A fitted model's guesses for possibly hypothetical materials

Crystal & Space group & Case & Functional & Remark & Result \\
\hline
glassy SnO2-ZnO-Ga2O3 (molar ratio 57.1:37:5.8) & - & - & ML-r²SCAN+rVV10 & a learned potential made the glass & material density 6.23 g/cm³ \\
Ir2MoO6 & P42/mnm & - & ML-r²SCAN+U & - & estimated E_gap 0.00 eV \\
WSi2(110)/monolayer GaTe contact & - & - & ML-r²SCAN+rVV10 & - & unrelaxed work of separation W_sep 0.87 J/m^2 \\
TiTa3B8 & P6/mmm, no. 191 & - & ML-r2SCAN & - & B_0 305 GPa \\
La3Ru2Al3 & C2/m & - & ML-r2SCAN & - & B_0 69 GPa \\
Zn2Fe2OSe3 & P-4m2 & - & ML-r²SCAN and PBEsol+U & - & ε(0) 12.8 \\
Zn2BeO3 & Imm2, no. 44 & (010)-oriented surface, from the bulk band edges & ML-r2SCAN & - & ionization potential (IP) 6.26 eV \\
Ba2Cu3AgGa4 & P-4m2, no. 115 & - & ML-r2SCAN & - & modulus of rigidity 19.6 GPa \\